Properties predicted by machine learning (not first-principles results):

compound	symmetry	system	method	remark	result
O7Sc3Ta	C222_1	neutral oxygen vacancy defect (VO), at the O-rich extreme	ML-r²SCAN	-	formation energy 6.06 eV
LaOF(101) (P4/nmm) on top of CoF2(110) (P4_2/mnm), fit 4	-	-	ML-r2SCAN+rVV10	this method failed a lab check	work of separation 1.23 J/m²